Values estimated by a neural network for materials that may not exist.

Crystal & Space group & System & Functional & Remark & Result \\
\hline
Y2Mg3Pb3 & No. 173 & (10-10) slab & ML-r2SCAN meta-GGA & - & surface energy 0.79 J/m2 \\
Mg2Sc3Tl9S11 & No. 81 & - & ML-r2SCAN+rVV10 & - & hole mass 1.11 m_e \\
Ba2BN2Cl & No. 11 & - & ML-r2SCAN meta-GGA & - & bulk modulus 41.2 GPa \\
amorphous Pb0.34Bi0.34Te0.32O1.49 & - & - & ML-r2SCAN with HSE06's shift & a learned potential made the glass; this method failed a lab check & estimated Tauc gap 3.23 eV \\